Surrogate-model predictions

Q: What does surrogate HSE06 give for the first-neighbour pair formed by the Br-on-Si substitution and Sb at a site normally held by Si in SiGe, ordered as zinc blende (the real alloy is random)?
A: The binding energy (positive if they attract) (between neutral defects) is 0.56 eV.

Q: What does surrogate HSE06 give for a nearest-neighbor pair of interstitial Fe and Si in place of one C atom in diamond?
A: The binding energy (positive if they attract) (Si_C(0) + Fe_i(0) → Si_C–Fe_i(0)) is 0.38 eV.

Q: What does estimated HSE06 give for the nearest-neighbour configuration of the F-on-O substitution and interstitial O in wurtzite ZnO [P63mc]?
A: The binding energy with the Fermi level at the conduction band's bottom is 0.17 eV.

Q: What does ML-predicted HSE06 give for the Be interstitial as a nearest neighbour of the W_B substitutional defect in cubic BN?
A: The binding energy (positive if they attract) (Fermi level at the valence band's top) is -2.88 eV.

Task: estimate the ML-HSE06 result for N occupying one O site as a nearest neighbour of F at a site normally held by O in Cu2O [Pn-3m].
Answer: stabilization energy of the pair in F_O(+1) + N_O(0) → F_O–N_O(+1) 0.07 eV

Task: estimate the ML-estimated hybrid DFT (HSE06) result for a pair made of vanadium at an interstitial site and substitutional Mo on the Al site in theta-Al2O3 [C2/m, monoclinic].
Answer: binding energy of the complex (energy released on pairing) for Fermi level in the middle of the gap 0.21 eV

Q: What does surrogate HSE06 give for In on Si's site next to interstitial Cl in diamond cubic Si [Fd-3m]?
A: The binding energy with pair and constituents neutral is 1.66 eV.

Task: estimate the estimated HSE06 result for an extra, interstitial O atom beside a Cd_Ga substitution in wurtzite GaN [P63mc].
Answer: neutral-state association energy 0.73 eV

Task: estimate the ML-HSE06 result for an extra, interstitial Ni atom beside a Ti atom occupying a Hf site in baddeleyite-type HfO2.
Answer: energy released by the reaction Ti_Hf(-1) + Ni_i(0) → Ti_Hf–Ni_i(-1) 0.54 eV

Q: What does ML-HSE06 give for Ag substituting for Ga as a nearest neighbour of Zr on the Ga sublattice in InGaZnO4 [P2/m] (an ordered alloy)?
A: The energy gain upon Ag_Ga(+1) + Zr_Ga(+1) → Ag_Ga–Zr_Ga(+2) is -0.13 eV.

Task: estimate the ML-HSE06 result for the Mo-on-Ga substitution paired with one Co atom in an interstitial position at nearest-neighbour distance in β-Ga2O3 [C2/m].
Answer: association energy for Mo_Ga(+2) + Co_i(+2) → Mo_Ga–Co_i(+4) -1.37 eV

Q: What does surrogate HSE06 give for the Li_Ga-Li_Ga pair in zinc-blende GaAs?
A: The defect-pair binding energy for Li_Ga(-1) + Li_Ga(-1) → Li_Ga–Li_Ga(-2) is 0.21 eV.

Q: What does ML-predicted HSE06 give for the Fe_Si-O_i complex in α-quartz SiO2?
A: The defect-pair binding energy for Fe_Si(0) + O_i(0) → Fe_Si–O_i(0) is 1.6 eV.

Q: What does surrogate HSE06 give for Br on O's site next to Y on Zr's site in HfZrO4 [Pc] (an ordered alloy)?
A: The binding energy (positive if they attract) (Br_O(+3) + Y_Zr(0) → Br_O–Y_Zr(+3)) is 0.49 eV.

Q: What does ML-predicted HSE06 give for P substituting for In and a vacant In site side by side in bixbyite In2O3?
A: The charge-neutral pair binding energy is 3.11 eV.

Q: What does ML-HSE06 give for Co substituting for C directly beside substitutional N on the Si site in 4H-SiC?
A: The binding energy (positive if they attract) (Co_C(+1) + N_Si(+1) → Co_C–N_Si(+2)) is 1.63 eV.

Q: What does ML-HSE06 give for the 1NN complex of the Sn-on-Mg substitution with Ca occupying one Mg site in rock-salt MgO?
A: The fixed-charge binding energy for Ca_Mg(0) + Sn_Mg(+2) → Ca_Mg–Sn_Mg(+2) is 0.02 eV.

Task: estimate the ML-HSE06 result for a complex of one Li atom in an interstitial position and substitutional S on the Ge site at nearest-neighbour separation in diamond-cubic Ge.
Answer: binding energy when E_F lies at mid-gap 0.53 eV

Task: estimate the surrogate HSE06 result for Cl on F's site next to Mn on Ca's site in fluorite CaF2.
Answer: pair binding energy at total charge 0 0.77 eV

Q: What does ML-HSE06 give for C on the Te site next to a Na_i interstitial in zinc-blende CdTe?
A: The defect-pair binding energy for C_Te(0) + Na_i(+1) → C_Te–Na_i(+1) is 0.3 eV.

Task: estimate the ML-HSE06 result for one H atom in an interstitial position and Ba at a site normally held by W on neighbouring sites in bulk 2H-WSe2.
Answer: binding energy associated with Ba_W(-1) + H_i(+1) → Ba_W–H_i(0) 1 eV

Q: What does ML-estimated HSE06 give for the Ga_Ti-V_Ti complex in tetragonal SrTiO3 [I4/mcm]?
A: The charge-neutral pair binding energy is 0.43 eV.

Task: estimate the estimated HSE06 result for the nearest-neighbour configuration of an extra H atom between lattice sites and Ca substituting for In in In0.5Ga0.5As, with In and Ga in alternate (001) planes (the real alloy is mostly random).
Answer: stabilization energy of the pair in Ca_In(-1) + H_i(+1) → Ca_In–H_i(0) 0.61 eV

Task: estimate the ML-HSE06 result for the nearest-neighbour configuration of F substituting for O and one Co atom in an interstitial position in hexagonal La2O3 [P-3m1].
Answer: association energy for F_O(+1) + Co_i(-1) → F_O–Co_i(0) 0.39 eV

Task: estimate the ML-predicted HSE06 result for the N_O-Na_i complex in rutile GeO2 [P42/mnm].
Answer: fixed-charge binding energy (q = +1) 0.03 eV

Task: estimate the ML-predicted HSE06 result for one W atom in place of a host Mo atom in the first coordination shell of Cu substituting for Mo in bulk 2H-MoS2.
Answer: complex binding energy for total charge 0 -0.07 eV

Task: estimate the surrogate HSE06 result for a single H interstitial directly beside the Ti-on-In substitution in zinc-blende InP.
Answer: complex binding energy, Ti_In(0) + H_i(+1) + e⁻ → Ti_In–H_i(0) 0.59 eV

Q: What does ML-estimated HSE06 give for the nearest-neighbour configuration of a single Sc atom replacing Zr and Zn occupying one Zr site in ZrSiO4 [I41/amd]?
A: The binding energy (positive if they attract) (between neutral defects) is 0.6 eV.

Task: estimate the ML-HSE06 result for Sb on Ce's site next to interstitial H in ceria (CeO2).
Answer: binding energy of the neutral pair 1.13 eV

Q: What does surrogate HSE06 give for vanadium in an interstitial position adjacent to a tantalum-for-yttrium substitution in C-type Y2O3?
A: The binding energy (energy cost of separating the pair) for Ta(Y)⁺ + vanadium(i)⁺ ⇌ (Ta(Y)-vanadium(i))²⁺ is 0.57 eV.

Task: estimate the ML-HSE06 result for a single Zn atom replacing Al in the first coordination shell of the Zn_Al substitutional defect in wurtzite AlN.
Answer: binding energy (positive if they attract) (Zn_Al(0) + Zn_Al(0) → Zn_Al–Zn_Al(0)) 0.17 eV

Q: What does surrogate HSE06 give for Be on the Ga site paired with Cd replacing a Ga atom in zinc-blende GaP [F-43m]?
A: The binding energy (positive if they attract) (Be_Ga(-1) + Cd_Ga(-1) → Be_Ga–Cd_Ga(-2)) is -0.29 eV.